| Formula | Symmetry | Theory | Remark | Result |
|---|---|---|---|---|
| Ba$_3$SrTh$_3$SnO$_{12}$ | P4/nmm, No. 129 | ML-r²SCAN | - | Poisson's ratio 0.298 |
| Ge$_{22}$H$_{24}$S$_2$ | P$\bar{1}$, No. 2 | ML-r²SCAN+rVV10 shifted to the HSE06 gap | - | n at 589 nm 3.03 |
| CaSc$_2$Ga$_9$ | P4/mmm, No. 123 | ML-r²SCAN | - | reflectivity (633 nm) 73.4 % |
| Mo(110) on V-ended V2AlC(0001) (211 MAX structure) | - | ML-r²SCAN+rVV10 | this method failed a lab check | work of adhesion (capped at twice the metal surface energy) 5.8 J/m² |